Estimates for ideal, clean interfaces

Formula  Functional  Remark  Work of separation W_sep [J m⁻²]
Pt3Si (10-1)/MgPd (110) interface  ML-predicted r²SCAN+rVV10  -  3.03
Ni3Si (111)/ZnTiO3 (0001) interface  ML-predicted r²SCAN+rVV10  this method failed a lab check: work of separation  1.24
Pt2Si (112)/Co2Al9 (101) interface  ML-predicted r²SCAN+rVV10  -  3.2
LaPd3 (100)/SiC2N4 (100) interface  ML-predicted r²SCAN+rVV10  this method failed a lab check: work of separation  1.84